Estimated by a model fitted to DFT

compound & symmetry & case & functional & result \\
\hline
monoclinic ZrO2 & - & Cu on Zr's site next to interstitial K & ML-HSE06 & reaction energy gain for Cu_Zr(+1) + K_i(+1) → Cu_Zr–K_i(+2) 0.54 eV \\
litharge-type SnO & - & Na on Sn's site next to interstitial F & estimated HSE06 & complex binding energy for total charge -2 0.29 eV \\
rhombohedral LaAlO3 & R-3c & W_Al substitutional defect as a nearest neighbour of the Sn_La substitutional defect & ML-predicted HSE06 & binding energy of the pair in charge state 0 0.58 eV \\
tetragonal SrTiO3 & I4/mcm & nearest-neighbour pair of one Ga atom in place of a host Sr atom and a vacant O site & ML-HSE06 & E_B (neutral) 0.57 eV \\
germanium & - & As on Ge's site next to F on Ge's site & ML-predicted HSE06 & pair binding energy at total charge -1 1.41 eV \\
wurtzite AlN & P63mc & 1NN complex of one Sc atom in place of a host Al atom with substitutional N on the Al site & surrogate HSE06 & charge-neutral pair binding energy 0.5 eV \\
2H-MoS2 & P63/mmc & Mg_Mo substitution next to Si substituting for S & ML-estimated HSE06 & charge-neutral pair binding energy 1.77 eV \\
monoclinic HfO2 & - & Lu in place of one Hf atom next to a Mg atom occupying a Hf site & estimated HSE06 & binding energy associated with Lu_Hf(0) + Mg_Hf(+1) → Lu_Hf–Mg_Hf(+1) 0.76 eV \\
zinc-blende GaAs & - & C on As's site next to Sb on Ga's site & estimated HSE06 & binding energy (positive if they attract) (between neutral defects) 2.1 eV \\
beta-Ga2O3 & C2/m & As_O-Fe_Ga pair & ML-estimated HSE06 & binding energy (positive if they attract) (As_O(+5) + Fe_Ga(+1) → As_O–Fe_Ga(+6)) 0.19 eV \\
cubic Y2O3 & Ia-3 & Ga_Y-Hf_Y pair & surrogate HSE06 & defect-pair binding energy for Ga_Y(-2) + Hf_Y(0) → Ga_Y–Hf_Y(-2) 0.41 eV \\
HfZrO4 & Pc & Sb_Zr-Y_Hf pair, an ordered alloy & estimated HSE06 & binding energy of the complex formed via Sb_Zr(-2) + Y_Hf(-1) → Sb_Zr–Y_Hf(-3) -0.16 eV \\